ML estimates for possibly hypothetical materials.

ML-r²SCAN with HSE06 band edges gives a vanadium antisite on the Sc site in Sc2TiV2TcO12 (space group I41/a, #88) (growth conditions most conducive to defect formation) (remark: further charges may be stable) a formation energy with the Fermi level at midgap of 0.59 eV.

an ML model of the study of a defect (r²SCAN, against HSE06's band edges) gives H at an interstitial site in ErVO4 (space group I41/a, #88) (remark: further charges may be stable) a defect formation energy E_f (EF at midgap, most favorable chemical potentials) of 0.37 eV.

ML-r²SCAN with HSE06 band edges gives Br on the Se site in ZnAlPSe (space group R3m, #160) (growth conditions most conducive to defect formation) (remark: further charges may be stable) a formation energy with the Fermi level at midgap of 0.42 eV.

ML-r²SCAN with HSE06 band edges gives a vacant K site in ordered K0.5Li0.5Mg2Se2 (space group P21, #4) (growth conditions most conducive to defect formation) (remark: further charges may be stable) a formation energy with the Fermi level at midgap of 0.24 eV.

ML-r²SCAN with HSE06 band edges gives O vacancy in MgZrV2O8 (space group P212121) (in the growth that favours it most) (remark: further charges may be stable) a formation energy with the Fermi level at midgap of 0.61 eV.

ML-r²SCAN+rVV10 with HSE06 band edges gives Pb on S's site in RbScS2 (space group R-3m) (in the growth that favours it most) (remark: further charges may be stable) a formation energy with the Fermi level at midgap of 2.65 eV.

an ML model of the study of a defect (r²SCAN, against HSE06's band edges) gives H at an interstitial site in AgCu2TaTe2S2 (space group Cmm2, #35) (remark: further charges may be stable) a defect formation energy E_f (EF at midgap, most favorable chemical potentials) of 2.02 eV.

ML-r²SCAN with HSE06 band edges gives C on the O site in mullite-type Al5O6(BO3) (growth conditions most conducive to defect formation) (remark: further charges may be stable) a formation energy with the Fermi level at midgap of 4.32 eV.

ML-r²SCAN+rVV10 with HSE06 band edges predicts that S on the O site in BaGaPO (space group P3m1, #156) (growth conditions most conducive to defect formation) (remark: further charges may be stable) has a formation energy with the Fermi level at midgap of 1.66 eV.

ML-r²SCAN with HSE06 band edges predicts that F on O's site in CsTaB2O6 (space group Pmn21) (in the growth that favours it most) (remark: further charges may be stable) has a formation energy with the Fermi level at midgap of -1.11 eV.

ML-r²SCAN+rVV10 with HSE06 band edges predicts that Ni on the Cu site in Cu2ZnSiTe4 (space group I-42m, #121) (growth conditions most conducive to defect formation) (remark: further charges may be stable) has a formation energy with the Fermi level at midgap of 1.26 eV.

ML-r²SCAN+rVV10 with HSE06 band edges gives Fe on the Ca site in BaCa2P2 (space group P-3m1, #164) (growth conditions most conducive to defect formation) (remark: further charges may be stable) a formation energy with the Fermi level at midgap of 1.81 eV.

ML-r²SCAN+rVV10 with HSE06 band edges predicts that a Se antisite on the Zn site in ordered Mg0.5Zn0.5Se (space group Cm, #8) (growth conditions most conducive to defect formation) (remark: further charges may be stable) has a formation energy with the Fermi level at midgap of 1.80 eV.

ML-r²SCAN with HSE06 band edges gives a Sb antisite on the Ba site in BaSbS2Cl (space group Cmcm, #63) (growth conditions most conducive to defect formation) (remark: further charges may be stable) a formation energy with the Fermi level at midgap of 0.32 eV.

ML-r²SCAN with HSE06 band edges gives H at an interstitial site in In2Ti2O7 (space group C2/m, #12) (growth conditions most conducive to defect formation) (remark: further charges may be stable) a formation energy with the Fermi level at midgap of 0.00 eV.

an ML model of the study of a defect (r²SCAN+rVV10, against HSE06's band edges, with one trapped carrier's self-interaction removed) predicts that O on the Te site in ordered Cd0.8Zn0.2Te (space group R3m, #160) (remark: further charges may be stable) has a defect formation energy E_f (EF at midgap, most favorable chemical potentials) of 1.29 eV.